* LuSc2Si6Rh6 (space group P1, #1): ML-r2SCAN ρ·λ 25.8 ×10⁻¹⁶ Ω m²